ML estimates for materials that may not exist:

compound & symmetry & functional & remark & result \\
\hline
P6/mmm YB2(11-20) on P-4m2 Ga2AsP(100) [zincblende (110)] & - & ML-r²SCAN+rVV10 with HSE06 band edges & this method failed a lab check & p-type SBH 0.79 eV \\
Sc₄As₃Te & Cmmm & ML-r²SCAN+rVV10 & - & reflectance at a wavelength of 550 nm 37.3 % \\
intermetallic Cr₂Mn₅Ir & Amm2 & ML-r2SCAN & - & v_l 4.78 km/s \\
HfMo3Ga2C2 & P3m1 & ML-r2SCAN & - & absorption cross section per particle volume (C_abs/V) for a small sphere immersed in water, 400 to 700 nm 12.2 μm²/μm³ \\
copper scandium aluminum selenide CuSc₄AlSe₈ & F4̄3m & ML-HSE06 & - & estimated direct gap E_g,dir with spin-orbit coupling included 1.14 eV \\
Ra(OH)At·4H₂O & P1̄ & ML-r²SCAN+rVV10 shifted to the HSE06 gap & - & η_max of an ideal 0.5 μm thick solar cell (direct transitions only) 0.0 % \\
intermetallic AuZn₂In₆ & Immm & ML-r2SCAN & - & ε_2^inter(0.5 eV) 91 \\
Na (110)/TiB (210) interface & - & ML-r²SCAN+rVV10 & - & interlayer distance at the interface 2.34 Å \\